Surrogate-model predictions

When the cubic ScAs(100)/cubic FeCo(110) interface is calculated with ML-r2SCAN+rVV10, the interfacial work of separation is 2.47 J/m².
We ran ML-r2SCAN+rVV10 on the hexagonal MoN(11-20)/L10 NbIr(101) interface and found that its interfacial work of separation is 4.12 J/m².
We ran ML-r2SCAN+rVV10 on the rhombohedral RbHoS2(0001)/trigonal Pr2O3(0001) interface and found that its interfacial work of separation is 0.21 J/m².
We ran ML-r2SCAN+rVV10 on R-3c Ga2O3(0001) on R-3 ZnPdF6(0001) and found that its interfacial work of separation is 1.77 J/m².
We ran ML-r2SCAN+rVV10 on P42/mnm NiF2(100) on R3c BiAlO3(11-20) and found that its interfacial work of separation is 1.85 J/m².
When the tetragonal Co2B(101)/orthorhombic Sr2Ge(001) interface is calculated with ML-r2SCAN+rVV10 (remark: this method failed a lab check: work of separation), the interfacial work of separation is 2.09 J/m².
When the monoclinic YTaO4(001)/orthorhombic perovskite NaMgF3(010) interface is calculated with ML-r2SCAN+rVV10, the interfacial work of separation is 1.67 J/m².
We ran ML-r2SCAN+rVV10 on R-3m KLuS2(10-14) on R-3m RbTmS2(10-14) and found that its interfacial work of separation is 1.13 J/m².